Estimates, from a fitted model

# ML-estimated band gap [eV]; ML-estimated formation enthalpy per atom [eV per atom]; ML-estimated mean atomic volume [Å³]; ML-estimated optical dielectric constant
BaIn2Se2S2 (#66) 2.9 -1.2 29.2 5.3
Sr0.98Ca0.02O 5.7 -3.1 16.99 3.45
Ba2GaAgO4 2.8 -2.2 17.59 3.95
Mg2GeSe2S2 2.5 -1.1 22.4 5.4
Eu2CuS3 1.6 -1.8 21.5 8.0
Mg0.2Ni0.8O 3.9 -1.6 9.16 4.66
Ca2PS3N 3.4 -1.5 20.4 4.56
K2BaSn0.4Ge0.6Se4 2.5 -1.4 30.9 4.54